This document contains no calculations or measurements, only machine-learned estimates of what each named method would give. Some random noise has been added.

Note that the surrogate HSE06 total complex binding energy (summed formation energies of the neutral constituents minus that of the neutral cluster) for the vacancy-dopant cluster BIn2V in Si (Fd-3m) is about 4.2 eV.
The value we adopt for the surrogate HSE06 pair stabilization energy (energy saved by combining two neutral defects into a neutral complex) of one Hf atom in place of a host Si atom and a vacancy on the Ge sublattice side by side in SiGe, ordered as zinc blende (the real alloy is random) is 2.7 eV.
We report the surrogate r2SCAN film-substrate work of separation (including relaxation, with the impurity remaining on the surface where it is more stable) for CuAu(101) deposited over an amount of C equivalent to 0.88 ML on monoclinic tungsten trioxide-type WO3(001) (remark: not checked against measurements) as about 0.3 J/m2.
The entry for an extra Hf atom between lattice sites in the first coordination shell of Sr on the Si sublattice in Si3N4 records the surrogate HSE06 neutral binding energy (referenced to the two isolated neutral defects, positive if pairing is favoured) as 9.6 eV.
Estimated segregation energy (final minus initial energy as the dopant leaves the semiconductor interior for the best interface site) for Se substituting for Si at the interface that SiGe(001) forms with Cr3Si (remark: an idealized interface) (surrogate r2SCAN): -1.86 eV.
The predicted neutral-state binding energy for the nearest-neighbour configuration of one Te atom in place of a host S atom and the W adatom in monolayer MoS2, using surrogate HSE06, is about -0.9 eV.
Note that the surrogate r2SCAN work of adhesion (energy per area to part the interface into relaxed surfaces, leaving the impurity where the energy is lower) for Pd(111) on HfO2(111) (baddeleyite structure) with F at an areal density of 13.3 nm^-2 trapped beneath the film (remark: not checked against measurements) is 1.2 J/m².
Within surrogate HSE06, the binding energy (drop in energy from two distant neutral defects to one neutral pair) for the nearest-neighbour pair of the Se-on-O substitution and Mn occupying one Ce site in CeO2 (Fm-3m) comes to 2.79 eV.
The short answer is that the surrogate HSE06 association energy (energy released on pairing, with all species neutral) for a defect pair in Al2O3 (R-3c) with Br substituting for O next to one Mo atom in an interstitial position is about -0.72 eV.
The neutral-state binding energy obtained with surrogate HSE06 for the nearest-neighbour configuration of Cl at a site normally held by S and Be substituting for W in WS2 (P63/mmc) is 1.8 eV.
With exchange and correlation described by surrogate r2SCAN, the interface segregation energy (referenced to the dopant inside the semiconductor, negative if the best interface site attracts it) for the Gd3Si5/Si(110) heterointerface hosting a single W interstitial (remark: an idealized interface) is -2.9 eV.
Result for a defect pair in GaSb (F-43m) with interstitial S next to an interstitial vanadium atom, surrogate HSE06 level, binding energy (separated minus paired, all defects neutral): 0.96 eV.
